Machine-learning estimates, not calculations

Al(100) [Fm-3m]/Sc5Si3(10-10) [P63/mcm] interface by estimated r²SCAN+rVV10 => work of separation 2.57 J/m²
Al(001) bonded to Ga2O3(100) (β-gallia type) by estimated r²SCAN+rVV10 (remark: this method failed a lab check: a work of adhesion's change between two substrates) => work of separation 0.69 J/m²
P4mm PbTiO3(100) on Pnma Sb2S3(101) by estimated r²SCAN+rVV10 => work of separation 0.5 J/m²
PdTe(10-10) [P63/mmc]/BaSiO3(001) [P212121] interface by estimated r²SCAN+rVV10 (remark: this method failed a lab check: work of separation) => work of separation 0.3 J/m²
Ti2GaN(0001) [P63/mmc]/TlAlF4(001) [P4/mmm] interface by estimated r²SCAN+rVV10 (remark: this method failed a lab check: work of separation) => work of separation 0.43 J/m²
TiAl(110) [P4/mmm]/CuGaSe2(110) [I-42d] interface by estimated r²SCAN+rVV10 (remark: this method failed a lab check: work of separation) => work of separation 1.69 J/m²
R-3m Sr3P2O8(01-12) on P21/c LaTaO4(001) by estimated r²SCAN+rVV10 => work of separation 1.87 J/m²
ThTe(110) [Pm-3m]/VTc(100) [Pm-3m] interface by estimated r²SCAN+rVV10 => work of separation 3.33 J/m²